Estimated by a model fitted to DFT

At the surrogate r2SCAN+rVV10 level, cubic VFeSb(100) on a tetragonal LaOF(100) substrate shows a W_sep of 1.33 J/m².
According to surrogate r2SCAN+rVV10, Fm-3m LaH2(111) on P-3m1 SrMg2Sb2(0001) (remark: this method failed a lab check: work of separation) has a W_sep of 0.97 J/m².
At the surrogate r2SCAN+rVV10 level, cubic Nb(100) on a cubic ZnAl2S4(100) substrate (remark: this method failed a lab check: work of separation) shows a W_sep of 2.86 J/m².
At the surrogate r2SCAN+rVV10 level, I4/m Ti5Te4(110) on P4mm BaTiO3(210) (remark: this method failed a lab check: work of separation) shows a W_sep of 1.23 J/m².
At the surrogate r2SCAN+rVV10 level, tetragonal KrF2(112) on an orthorhombic LaInO3(001) substrate shows a W_sep of 2.14 J/m².
At the surrogate r2SCAN+rVV10 level, orthorhombic InI(010) on a tetragonal Cu2ZnGeSe4(101) substrate shows a W_sep of 0.62 J/m².
According to surrogate r2SCAN+rVV10, C2/m TiO(001) on P63/mmc La(0001) has a W_sep of 2.24 J/m².
According to surrogate r2SCAN+rVV10, cubic LaNi2(111) on a rhombohedral Bi(0001) substrate has a W_sep of 1.49 J/m².
According to surrogate r2SCAN+rVV10, Fm-3m BaF2(111) on Immm RbO(011) has a W_sep of 0.23 J/m².
According to surrogate r2SCAN+rVV10, cubic TaIr3(110) on a trigonal SiTe2(01-11) substrate has a W_sep of 3.66 J/m².
According to surrogate r2SCAN+rVV10, I4/mcm Mo5Si3(100) on Fm-3m GdSb(100) has a W_sep of 2.79 J/m².
According to surrogate r2SCAN+rVV10, tetragonal BaTiO3(100) on an orthorhombic InGaN2(100) [wurtzite (11-20)] substrate has a W_sep of 2.64 J/m².
At the surrogate r2SCAN+rVV10 level, monoclinic GdNbO4(010) on an orthorhombic YF3(101) substrate shows a W_sep of 0.88 J/m².
According to surrogate r2SCAN+rVV10, P-3m1 CaMg2As2(10-11) on Fm-3m SrCl2(111) has a W_sep of 0.34 J/m².
At the surrogate r2SCAN+rVV10 level, orthorhombic SrSnO3(001) on an orthorhombic Ag2SO4(011) substrate shows a W_sep of 1.33 J/m².
According to surrogate r2SCAN+rVV10, hexagonal CrSb(0001) on a cubic YN(100) substrate (remark: this method failed a lab check: work of separation) has a W_sep of 2 J/m².
At the surrogate r2SCAN+rVV10 level, tetragonal Cu2CdGeSe4(001) on a cubic Mg2Ge(111) substrate shows a W_sep of 0.93 J/m².
According to surrogate r2SCAN+rVV10, Fe(110)/C49-structured ZrSi2(001) (remark: this method has passed no lab check, and failed one on pairs that react) has a W_sep of 3.66 J/m².
At the surrogate r2SCAN+rVV10 level, cubic Si(110) on a tetragonal ZnSiAs2(110) substrate shows a W_sep of 2.52 J/m².
At the surrogate r2SCAN+rVV10 level, Al(001) on MoN-ended MoN(11−20) (δ-MoN structure) (remark: this method has passed no lab check, and failed one on pairs that react) shows a W_sep of 3.31 J/m².
At the surrogate r2SCAN+rVV10 level, cubic Nb(111) on a cubic HoRh(110) substrate shows a W_sep of 3.29 J/m².
According to surrogate r2SCAN+rVV10, Pm-3m Sr3SnO(100) on P42/mnm TaO2(100) has a W_sep of 1.62 J/m².
According to surrogate r2SCAN+rVV10, tetragonal In(101) on an orthorhombic YSi(010) substrate has a W_sep of 1.6 J/m².
At the surrogate r2SCAN+rVV10 level, hexagonal PbI2(0001) [4H polytype] on a tetragonal CdAs2(110) substrate shows a W_sep of 0.36 J/m².
According to surrogate r2SCAN+rVV10, hexagonal Pt2Si3(10-10) on a tetragonal ZnAl2Te4(100) substrate (remark: this method failed a lab check: work of separation) has a W_sep of 0.49 J/m².
At the surrogate r2SCAN+rVV10 level, tetragonal MoO2(100) on a rhombohedral MgPdF6(0001) substrate (remark: this method failed a lab check: work of separation) shows a W_sep of 1.28 J/m².
According to surrogate r2SCAN+rVV10, Pm-3m RuAl(111) on P-3m1 PtSe2(0001) has a W_sep of 1.9 J/m².
At the surrogate r2SCAN+rVV10 level, orthorhombic AlInN2(100) [wurtzite (11-20)] on a trigonal ThCu2P2(10-11) substrate shows a W_sep of 1.68 J/m².
At the surrogate r2SCAN+rVV10 level, cubic YbIn(100) on an orthorhombic ZrSi2(010) substrate shows a W_sep of 3.06 J/m².
According to surrogate r2SCAN+rVV10, tetragonal PtS(101) on a tetragonal AgYTe2(101) substrate has a W_sep of 1.58 J/m².
At the surrogate r2SCAN+rVV10 level, cubic NiSi2(111) on a monoclinic TaS3(10-1) substrate shows a W_sep of 0.38 J/m².
According to surrogate r2SCAN+rVV10, tetragonal TiH2(101) on a hexagonal GaN(0001)A substrate (remark: this method failed a lab check: work of separation) has a W_sep of 3.05 J/m².